Surrogate-model predictions

gallium nitride, As_N–Mo_Ga pair by ML-estimated HSE06 (remark: shallow levels aren't counted) => (+/0) defect level above the top of the valence band 2.48 eV
HfO2 [Pca21], Ca on Hf's site next to In on Hf's site by ML-HSE06 (remark: shallow levels aren't counted) => (0/-) defect level above the top of the valence band 0.85 eV
4H-SiC [P63mc], Ga on C's site next to Ti on Si's site by ML-HSE06 (remark: shallow levels aren't counted) => (2+/+) defect level above the top of the valence band 0.17 eV
alpha-Al2O3 [R-3c], Ca on Al's site next to interstitial Be by estimated HSE06 (remark: shallow levels aren't counted) => (+/-) defect level above the top of the valence band 6.35 eV